Estimated by a model fitted to DFT

[surrogate r2SCAN+rVV10] bcc Mo (111) grown on orthorhombic YGe3 (010): work of separation = 4 J/m²